Estimates for ideal, clean interfaces

With surrogate r2SCAN+rVV10, we obtain for R-3m KDyS$_{2}$(10-14) covered by F-43m InP(100) an ideal work of separation of 0.77 J/m2.
Calculations on Pmn2$_{1}$ WTe$_{2}$(001) covered by P4/mmm MnIr(110) with surrogate r2SCAN+rVV10 yield an ideal work of separation of 1.36 J/m2.
Calculations on P63/mmc Mo2GaC(0001) on P63/mmc AlTi4N3(0001) with surrogate r2SCAN+rVV10 yield an ideal work of separation of 6.42 J/m2.
With surrogate r2SCAN+rVV10, we obtain for I4$_{1}$md NbAs(001) covered by P6$_{3}$/mmc Cd(0001) an ideal work of separation of 2.58 J/m2.
Calculations on Fm-3m Pd(110) covered by Fm-3m ThSe(100) with surrogate r2SCAN+rVV10 yield an ideal work of separation of 3.76 J/m2.
With surrogate r2SCAN+rVV10, we obtain for P6$_{3}$/mmc RhTe(10-10) covered by Pnma SrRuO$_{3}$(010) an ideal work of separation of 0.83 J/m2.
With surrogate r2SCAN+rVV10, we obtain for P6$_{3}$/mmc BaAgSb(10-10) covered by P4$_{2}$/nmc HfO$_{2}$(001) an ideal work of separation of 0.61 J/m2.
With surrogate r2SCAN+rVV10, we obtain for Pnma Cr$_{3}$C$_{2}$(001) covered by Cmce CoGe$_{2}$(111) an ideal work of separation of 3.59 J/m2.
With surrogate r2SCAN+rVV10, we obtain for Im-3m V(100) on I41/amd YSi2(001) an ideal work of separation of 3.97 J/m2.
With surrogate r2SCAN+rVV10, we obtain for Pnma ScAlO$_{3}$(001) covered by Pm-3m TbZn(100) (remark: this method failed a lab check: work of separation) an ideal work of separation of 1.95 J/m2.
With surrogate r2SCAN+rVV10, we obtain for Pm-3m Ni3Si(110) on Fddd TiGe2(010) an ideal work of separation of 3.74 J/m2.
Calculations on R-3c MgCO$_{3}$(10-14) covered by P2$_{1}$3 RhSi(100) with surrogate r2SCAN+rVV10 (remark: this method failed a lab check: work of separation) yield an ideal work of separation of 0.39 J/m2.
Calculations on Pnma NiSi(111) covered by Pm-3m LaZn(110) with surrogate r2SCAN+rVV10 yield an ideal work of separation of 2.95 J/m2.
Calculations on I-43d Y$_{2}$C$_{3}$(100) covered by Fm-3m TiN(100) with surrogate r2SCAN+rVV10 yield an ideal work of separation of 1.59 J/m2.
Calculations on P4/mmm FePd(101) covered by P6$_{3}$/mmc Ti$_{2}$GaC(10-10) with surrogate r2SCAN+rVV10 yield an ideal work of separation of 2.41 J/m2.
With surrogate r2SCAN+rVV10, we obtain for F-43m AlP(110) covered by I-42d CuGaS$_{2}$(110) an ideal work of separation of 1.83 J/m2.
Calculations on Pm-3m Ti3AlN(110) on Fd-3m Bi2Ru2O7(110) with surrogate r2SCAN+rVV10 yield an ideal work of separation of 5.65 J/m2.
With surrogate r2SCAN+rVV10, we obtain for P63/mmc Co(10-10) on R32 Ni3Se2(10-11) an ideal work of separation of 2.32 J/m2.
Calculations on I-4 ZnIn$_{2}$Te$_{4}$(100) covered by I-42d CuInTe$_{2}$(001) with surrogate r2SCAN+rVV10 yield an ideal work of separation of 1.28 J/m2.
With surrogate r2SCAN+rVV10, we obtain for Pa-3 PdSb$_{2}$(111) covered by Pm-3m TiTc(100) an ideal work of separation of 3.28 J/m2.
With surrogate r2SCAN+rVV10, we obtain for Fd-3m PrPt$_{2}$(110) covered by I4/mcm Mo$_{2}$B(211) an ideal work of separation of 3.65 J/m2.
Calculations on P42/mnm TaO2(100) on Fd-3m C(111) with surrogate r2SCAN+rVV10 (remark: this method failed a lab check: work of separation) yield an ideal work of separation of 2.77 J/m2.
Calculations on P4mm BaTiO$_{3}$(100) covered by P4/mmm FePd(001) with surrogate r2SCAN+rVV10 (remark: this method failed a lab check: work of separation) yield an ideal work of separation of 2.65 J/m2.
With surrogate r2SCAN+rVV10, we obtain for P6$_{3}$/mmc AgCoO$_{2}$(10-10) covered by Fm-3m TiN(100) (remark: this method failed a lab check: work of separation) an ideal work of separation of 1.73 J/m2.